Machine-learning estimates, not calculations

surrogate r2SCAN+rVV10 gives C2/m TaSb2(001) on Fm-3m ZrO2(111) (remark: this method failed a lab check: work of separation) a work of separation of 1.7 J/m².

surrogate r2SCAN+rVV10 gives the monoclinic Ni3Sn4(001)/tetragonal BaTe2(101) interface (remark: this method failed a lab check: work of separation) a work of separation of 1 J/m².

surrogate r2SCAN+rVV10 predicts that the tetragonal TaAs(001)/rhombohedral BaSnF6(11-20) interface (remark: this method failed a lab check: work of separation) has a work of separation of 0.2 J/m².

surrogate r2SCAN+rVV10 predicts that the cubic ZnGa2O4(100)/tetragonal AuBr(001) interface has a work of separation of 0.4 J/m².

surrogate r2SCAN+rVV10 predicts that the cubic Au(100)/cubic YB6(110) interface has a work of separation of 2.3 J/m².

surrogate r2SCAN+rVV10 predicts that P42/mnm Ti2N(210) on Pmc21 InGaN2(100) [wurtzite (11-20)] (remark: this method failed a lab check: work of separation) has a work of separation of 3.4 J/m².

surrogate r2SCAN+rVV10 gives the hexagonal TiB2(10-11)/cubic LiCl(100) interface (remark: this method failed a lab check: work of separation) a work of separation of 0.4 J/m².

surrogate r2SCAN+rVV10 predicts that the cubic YB12(100)/hexagonal Hf(0001) interface has a work of separation of 5.2 J/m².

surrogate r2SCAN+rVV10 predicts that the cubic Na(110)/orthorhombic Pd2B(010) interface has a work of separation of 1.7 J/m².

surrogate r2SCAN+rVV10 gives the orthorhombic SiSe2(110)/hexagonal YCuO2(11-22) interface a work of separation of 0.5 J/m².

surrogate r2SCAN+rVV10 predicts that the cubic ZrRu(100)/cubic K3OI(100) interface (remark: this method failed a lab check: work of separation) has a work of separation of 1.9 J/m².

surrogate r2SCAN+rVV10 gives Pm-3m TiIr3(111) on Pnma YFeO3(110) (remark: this method failed a lab check: work of separation) a work of separation of 2.5 J/m².

surrogate r2SCAN+rVV10 predicts that I4/mcm Ba3TiS5(001) on Pmmm KAuO2(010) has a work of separation of 0.2 J/m².

surrogate r2SCAN+rVV10 predicts that Cmcm TiSi2(001) on Cmcm InPO4(010) (remark: this method failed a lab check: work of separation) has a work of separation of 1.2 J/m².

surrogate r2SCAN+rVV10 predicts that the cubic Pt(110)/orthorhombic Nb3B4(001) interface has a work of separation of 5.5 J/m².

surrogate r2SCAN+rVV10 gives the tetragonal Nb3Si2(100)/orthorhombic TiSi(110) interface a work of separation of 3.7 J/m².

surrogate r2SCAN+rVV10 gives the cubic Au(111)/tetragonal Dy2O2Te(103) interface (remark: this method failed a lab check: work of separation) a work of separation of 1 J/m².

surrogate r2SCAN+rVV10 gives Fm-3m MgO(100) on R-3m RbLaS2(10-14) a work of separation of 0.5 J/m².

surrogate r2SCAN+rVV10 predicts that the cubic MgAu(110)/orthorhombic BaCu2Se2(100) interface (remark: this method failed a lab check: work of separation) has a work of separation of 1.5 J/m².

surrogate r2SCAN+rVV10 predicts that the rhombohedral BaTiF6(11-20)/tetragonal MgTa2O6(100) interface has a work of separation of 0.3 J/m².

surrogate r2SCAN+rVV10 gives the cubic AuZn(110)/tetragonal Hf3Ge(110) interface a work of separation of 3.9 J/m².

surrogate r2SCAN+rVV10 gives Sr-terminated SrMoO3(001) with a V(110) overlayer (remark: this method has passed no lab check, and failed one on pairs that react) a work of separation of 1.8 J/m².

surrogate r2SCAN+rVV10 gives the hexagonal Nb2GaC(10-10)/orthorhombic WTe2(001) interface a work of separation of 0.9 J/m².

surrogate r2SCAN+rVV10 predicts that the cubic TiRu(100)/cubic VIr3(100) interface has a work of separation of 5.9 J/m².

surrogate r2SCAN+rVV10 predicts that I-42d ZnGeAs2(100) on F-43m VFeSb(100) has a work of separation of 2.5 J/m².

surrogate r2SCAN+rVV10 gives the tetragonal IrO2(100)/tetragonal MnIr(112) interface a work of separation of 3.5 J/m².

surrogate r2SCAN+rVV10 predicts that the orthorhombic TaNi3(001)/tetragonal ZrH2(112) interface has a work of separation of 3.4 J/m².

surrogate r2SCAN+rVV10 gives the hexagonal Pd2Si(0001)/tetragonal La2Pd2O5(110) interface (remark: this method failed a lab check: work of separation) a work of separation of 1.7 J/m².

surrogate r2SCAN+rVV10 gives the tetragonal ZrAl3(001)/cubic CoGa(110) interface a work of separation of 3.2 J/m².

surrogate r2SCAN+rVV10 gives Fd-3m HfMo2(100) on I-4 Cu2ZnSnS4(100) (remark: this method failed a lab check: work of separation) a work of separation of 3.9 J/m².

surrogate r2SCAN+rVV10 predicts that the hexagonal Ti(0001)/hexagonal VB2(10-11) interface has a work of separation of 5.2 J/m².

surrogate r2SCAN+rVV10 predicts that the tetragonal Ti5Si4(101)/cubic TiTc(100) interface has a work of separation of 5.5 J/m².